Estimates for ideal, clean interfaces

Calculations on R3m MoS2(0001) on P63/mmc CuAlO2(10-10) with ML-estimated r2SCAN+rVV10 yield a work of interfacial separation of 0.38 J m-2.

With ML-estimated r2SCAN+rVV10, we obtain for PrPt2(100) [Fd-3m]/NbRh3(100) [Pm-3m] a work of interfacial separation of 4.16 J m-2.

Calculations on the Be(0001)/Al-terminated Nb2AlC(0001) interface with ML-estimated r2SCAN+rVV10 (remark: this method has passed no lab check, and failed one on pairs that react) yield a work of separation (WoS) of 2.75 J m-2.

With ML-estimated r2SCAN+rVV10, we obtain for ScB2(0001) [P6/mmm]/Ge4As2Te7(0001) [R-3m] (remark: this method failed a lab check: work of separation) a work of interfacial separation of 2.04 J m-2.

Calculations on WN(10-10) [P-6m2]/MgAu(110) [Pm-3m] with ML-estimated r2SCAN+rVV10 yield a work of interfacial separation of 1.35 J m-2.

Calculations on NbIr(110) [P4/mmm]/BaZnF4(110) [Cmc21] with ML-estimated r2SCAN+rVV10 (remark: this method failed a lab check: work of separation) yield a work of interfacial separation of 1.62 J m-2.

With ML-estimated r2SCAN+rVV10, we obtain for WSi2(110) [I4/mmm]/ScSi(010) [Cmcm] a work of interfacial separation of 2.95 J m-2.

Calculations on NbAu2(10-10) [P6/mmm]/SnNb2O6(100) [C2/c] with ML-estimated r2SCAN+rVV10 (remark: this method failed a lab check: work of separation) yield a work of interfacial separation of 2.65 J m-2.

Calculations on ScNiBi(110) [F-43m]/RbN3(001) [I4/mcm] with ML-estimated r2SCAN+rVV10 yield a work of interfacial separation of 0.99 J m-2.

Calculations on NbN(10-10) [P-6m2]/CdS(10-10) [P63mc] with ML-estimated r2SCAN+rVV10 (remark: this method failed a lab check: work of separation) yield a work of interfacial separation of 0.53 J m-2.

Calculations on ZrSe2(0001) [P-3m1]/TiO2(112) [I41/amd] with ML-estimated r2SCAN+rVV10 yield a work of interfacial separation of 0.2 J m-2.

With ML-estimated r2SCAN+rVV10, we obtain for MnPt(110) [P4/mmm]/BaSiF6(11-20) [R-3m] (remark: this method failed a lab check: work of separation) a work of interfacial separation of 0.46 J m-2.

With ML-estimated r2SCAN+rVV10, we obtain for the Pt3Sn(111)/V2O5(001) interface (remark: this method failed a lab check: a work of adhesion's change between two substrates) a work of separation (WoS) of 0.84 J m-2.

With ML-estimated r2SCAN+rVV10, we obtain for PrB6(111) [Pm-3m]/PtSe2(0001) [P-3m1] a work of interfacial separation of 0.62 J m-2.

With ML-estimated r2SCAN+rVV10, we obtain for ScAl3(110) [Pm-3m]/Nb2GaC(0001) [P63/mmc] a work of interfacial separation of 3.62 J m-2.

With ML-estimated r2SCAN+rVV10, we obtain for TaP(001) [I41md]/WS2(0001) [P63/mmc] (remark: this method failed a lab check: work of separation) a work of interfacial separation of 1.9 J m-2.

Calculations on Pnma PdGe(011) on Fm-3m ThP(100) with ML-estimated r2SCAN+rVV10 yield a work of interfacial separation of 1.56 J m-2.

Calculations on Im-3m Mo(110) on P-4m2 CdZnTe2(100) [zincblende (110)] with ML-estimated r2SCAN+rVV10 (remark: this method failed a lab check: work of separation) yield a work of interfacial separation of 2.02 J m-2.

Calculations on the Sb(0001)/W-terminated WC(0001) interface with ML-estimated r2SCAN+rVV10 (remark: this method has passed no lab check, and failed one on pairs that react) yield a work of separation (WoS) of 1.91 J m-2.

With ML-estimated r2SCAN+rVV10, we obtain for KNbO3(100) [Amm2]/CaGeN2(001) [I-42d] a work of interfacial separation of 1.15 J m-2.

With ML-estimated r2SCAN+rVV10, we obtain for Cmcm YSi(001) on F-43m ZnSe(110) (remark: this method failed a lab check: work of separation) a work of interfacial separation of 0.96 J m-2.

Calculations on Hf3Ge2(110) [P4/mbm]/Ho(10-10) [P63/mmc] with ML-estimated r2SCAN+rVV10 yield a work of interfacial separation of 3.29 J m-2.

Calculations on Ta2C(0001) [P-3m1]/ScGe(010) [Cmcm] with ML-estimated r2SCAN+rVV10 yield a work of interfacial separation of 3.34 J m-2.

Calculations on PdGe(101) [Pnma]/PdGa(100) [P213] with ML-estimated r2SCAN+rVV10 yield a work of interfacial separation of 2.14 J m-2.

Calculations on YbSi2(11-20) [P6/mmm]/Na(110) [Im-3m] with ML-estimated r2SCAN+rVV10 yield a work of interfacial separation of 0.94 J m-2.

With ML-estimated r2SCAN+rVV10, we obtain for LaMg(100) [Pm-3m]/V8N(110) [P42/mnm] a work of interfacial separation of 2.71 J m-2.

With ML-estimated r2SCAN+rVV10, we obtain for Pm-3m CoGa(110) on Pm-3m LuPd(110) a work of interfacial separation of 2.91 J m-2.

With ML-estimated r2SCAN+rVV10, we obtain for F-43m InP(110) on I-42d ZnGeAs2(101) a work of interfacial separation of 0.91 J m-2.

Calculations on TaMoN(001) [P4/nmm]/BaCO3(001) [Pnma] with ML-estimated r2SCAN+rVV10 (remark: this method failed a lab check: work of separation) yield a work of interfacial separation of 0.79 J m-2.

With ML-estimated r2SCAN+rVV10, we obtain for Pm-3m TmMg(110) on P63/mmc PdTe(0001) a work of interfacial separation of 3.12 J m-2.

With ML-estimated r2SCAN+rVV10, we obtain for Ni(100) [Fm-3m]/HfZrO4(001) [P-1] [baddeleyite (001)] (remark: this method failed a lab check: work of separation) a work of interfacial separation of 1.89 J m-2.

Calculations on the Sc(0001)/VSi-terminated V3Si(001) interface with ML-estimated r2SCAN+rVV10 (remark: this method has passed no lab check, and failed one on pairs that react) yield a work of separation (WoS) of 3.76 J m-2.